Estimated by a model fitted to DFT

* 3C-silicon carbide in F-43m, no. 216, Mn interstitial paired with a C vacancy defect: ML-predicted DFT-HSE06 (remark: shallow levels aren't counted) charge-state transition level (0/+1) referenced to the VBM 1.88 eV
* HfO2 in Pca21, P on Hf's site next to interstitial N: ML-predicted DFT-HSE06 (remark: shallow levels aren't counted) charge-state transition level (+2/+3) referenced to the VBM 1.8 eV
* silicon, substitutional Se paired with substitutional Pd: estimated DFT-HSE06 (remark: shallow levels aren't counted) charge-state transition level (0/+1) referenced to the VBM 0.71 eV
* HfZrO4 in Pc, Ti on Zr's site next to interstitial H, an ordered alloy: ML-estimated DFT-HSE06 (remark: shallow levels aren't counted) charge-state transition level (+1/+2) referenced to the VBM 0.48 eV
* θ-Al2O3 in C2/m, Re on Al's site next to Re on Al's site: ML-estimated DFT-HSE06 (remark: shallow levels aren't counted) charge-state transition level (+1/+2) referenced to the VBM 3.24 eV
* quartz (silicon dioxide) in P3<sub>2</sub>21, no. 154, Te incorporated on the O sublattice paired with P incorporated on the Si sublattice: ML-estimated DFT-HSE06 (remark: shallow levels aren't counted) charge-state transition level (-1/+1) referenced to the VBM 5.43 eV
* wurtzite ZnO in P63mc, Cu on Zn's site next to Si on O's site: ML-DFT-HSE06 (remark: shallow levels aren't counted) charge-state transition level (+2/+3) referenced to the VBM 0.54 eV
* hafnium orthosilicate in I4<sub>1</sub>/amd, no. 141, Y incorporated on the Hf sublattice paired with Cu incorporated on the Si sublattice: ML-estimated DFT-HSE06 (remark: shallow levels aren't counted) charge-state transition level (-2/-1) referenced to the VBM 1.82 eV
* monoclinic zirconium oxide in P2<sub>1</sub>/c, no. 14, Co interstitial paired with Se incorporated on the O sublattice: estimated DFT-HSE06 (remark: shallow levels aren't counted) charge-state transition level (+3/+4) referenced to the VBM 1.29 eV
* beta-gallia, Na interstitial paired with an O vacancy defect: ML-DFT-HSE06 (remark: shallow levels aren't counted) charge-state transition level (+1/+3) referenced to the VBM 2.4 eV